Approximate values from a learned model

Crystal	Space group	Case	Functional	Remark	Transition level above valence band (0/-1) [eV]
tetragonal AgHg2AlTe4	I-42m	Mg-for-Al substitution	ML-HSE06	further charges may be stable	0.03